Neural-network predictions (not simulated directly).

compound; space group; functional; interband ε_2 at 1.5 eV
YHfN₂; P6₃/mmc; ML-r2SCAN; 7.4
Y₃AgIn₂; Cmmm; ML-r2SCAN; 26.0
Sr₂Hf₁₈Sb₁₀Rh₆Au₃; R3̄m; ML-r2SCAN; 18.5
La₂Pt₄ZnSb₃; P4̄m2; ML-r2SCAN; 15.5
Y₃ZrIn₁₆Pd₂₀; P1; ML-r2SCAN; 24.8
Nd₂Mg₃Ga₂; C2/m; ML-r2SCAN; 24.8
LaRhPdGe₂; I4̄m2; ML-r2SCAN; 13.6
LaMg2ZnGe; I4mm; ML-r2SCAN; 27.1
Ba₆PdRh₂; P3̄1m; ML-r2SCAN+rVV10; 13.2
Sc6Ca2Sn; Fm-3m; ML-r2SCAN; 19.8
SrLaAl₂; Cmcm; ML-r2SCAN; 22.5
La₄ClSbTe₂; P2/m; ML-r2SCAN+rVV10; 2.64
V₁₂Rh₃Ir; Pmmm; ML-r2SCAN; 55.4
Hf₆Zn₅Sn; I4̄m2; ML-r2SCAN; 23.4
Sr₃Si₂Sn₃; C2/m; ML-r2SCAN; 17.2
Gd3Zr3Pd8N3; Pmmn; ML-r2SCAN; 18.5